Properties predicted by machine learning for materials that may not exist.

According to ML-r2SCAN+rVV10, amorphous Si<sub>0.43</sub>Zr<sub>0.36</sub>Y<sub>0.21</sub>O<sub>0.758</sub>N<sub>0.758</sub> (remark: a learned potential made the glass) has a mass density (ρ) of 4.46 g/cm^3.